Estimates for ideal, clean interfaces

## P-6m2 TaN(10-11) on Pmc21 AlGaN2(010) [wurtzite (10-10)]
ML-r2SCAN+rVV10 results
remark: this method failed a lab check: work of separation
work of separation: 3.01 J/m²

## Ba(110)/orthorhombic perovskite-type CaSnO₃(001) stack
ML-r2SCAN+rVV10 results
remark: this method failed a lab check: a work of adhesion's change between two substrates
work of separation: 2.49 J/m²

## monoclinic GaTe(201̄)/rhombohedral CaSnF₆(011̄2)
ML-r2SCAN+rVV10 results
work of separation: 0.19 J/m²

## B2 NdZn(111)/orthorhombic In₄Te₃(010)
ML-r2SCAN+rVV10 results
remark: this method failed a lab check: work of separation
work of separation: 1.42 J/m²